# Predictions of a model fitted to DFT for materials that may not exist (not first-principles results)

Calculations on the yttrium hafnium zinc antimonide Y₃Hf₆Zn₆Sb₈ in P2₁2₁2₁ with ML-DFT-r2SCAN yield a ρ × λ (worst axis) of 62 ×10⁻¹⁶ Ω m².

With ML-r²SCAN+rVV10, we obtain for the tin arsenide Sn₂As in P6₃/mmc a B of 57 GPa.